Machine-learning estimates, not calculations

Formula & Functional & Remark & Interfacial work of separation [J/m2] \\
\hline
Pm-3m KTaO3(100) on Fd-3m Ge(100) & ML-estimated r2SCAN+rVV10 & - & 1.27 \\
Pm-3m ScAl3(111) on Pm-3m YAg(111) & ML-estimated r2SCAN+rVV10 & - & 2.24 \\
SrZnF4(001)/Ge(110) junction & ML-estimated r2SCAN+rVV10 & - & 0.37 \\
Pt(111)/Y4C5(110) junction & ML-estimated r2SCAN+rVV10 & - & 3.57 \\
CoAl2O4(110)/Ge(110) junction & ML-estimated r2SCAN+rVV10 & - & 1.43 \\
Ti3InN(111)/BaNb4O6(001) junction & ML-estimated r2SCAN+rVV10 & - & 2.31 \\
LaSe(100)/HgIn(10-14) junction & ML-estimated r2SCAN+rVV10 & - & 1.26 \\
Ni(111) bonded to TiC(001) & ML-estimated r2SCAN+rVV10 & this method has passed no lab check, and failed one on pairs that react & 3.42 \\
P63/mmc Ti(10-11) on Pbcn Mo2C(101) & ML-estimated r2SCAN+rVV10 & - & 5.31 \\
Ti2O3(11-20)/Ru2B3(10-12) junction & ML-estimated r2SCAN+rVV10 & - & 2.54 \\
V6Si5(110)/Sr(10-10) junction & ML-estimated r2SCAN+rVV10 & - & 2.15 \\
Ce(001) bonded to Nb-terminated NbB2(0001) & ML-estimated r2SCAN+rVV10 & this method has passed no lab check, and failed one on pairs that react & 3.37 \\
NiSb(0001)/Nb(111) junction & ML-estimated r2SCAN+rVV10 & - & 3.7 \\
Zr(0001)/Y5Ge3(0001) junction & ML-estimated r2SCAN+rVV10 & - & 2.81 \\
LaCrO3(100)/BaF2(110) junction & ML-estimated r2SCAN+rVV10 & - & 0.87 \\
Ti2GaN(0001)/La2Si2O7(001) junction & ML-estimated r2SCAN+rVV10 & this method failed a lab check: work of separation & 1.75 \\